Surrogate-model predictions

We ran ML-estimated r²SCAN+rVV10 on hexagonal LaGa2(0001)/tetragonal VNi3(112) and found that its W_sep is 3.74 J m-2.